All results below come from a machine-learned surrogate that estimates what the named method would give; none is a calculation or measurement. Some random noise has been added.

For O_Si-F_i in zincblende Si0.5Ge0.5 (#216, atomically ordered alloy), the association energy (isolated defects minus complex) for neutral defects at the estimated HSE06 level of theory is 1.9 eV.
Result for the Cu₃Au (111)/VB (101) (CrB type) interface after the addition of an amount of Cr equivalent to 0.17 ML (remark: not checked against measurements), estimated r2SCAN level, work of separation after relaxation: 3.2 J m⁻².
System: substitutional Pd on the Mo site next to the Se-on-S substitution in MoS₂ monolayer; functional: estimated HSE06; neutral binding energy (referenced to the two isolated neutral defects, positive if pairing is favoured): 0.3 eV.
The value we adopt for the estimated HSE06 pairing energy for neutral pair from neutral constituents (energy released on pairing) of the Re–Bi complex (ReGe–BiGe) in Ge is 0.88 eV.
Property: binding energy (positive if they attract) (between neutral defects); system: Cr at a substitutional site neighboring interstitial Ta in Si-I; estimated HSE06 value: about 2.3 eV.
For a system consisting of substitutional Zn at the boundary between SiGe (001) and a film of Cr₃Ge (remark: an idealized interface), the estimated r2SCAN dopant segregation energy is -1.3 eV.
The estimated HSE06 data give the incremental interstitial binding energy for a single Mo interstitial attached to a vacancy whose nearest neighbours include one Se in elemental silicon-I (remark: all defects neutral) as 2.76 eV.
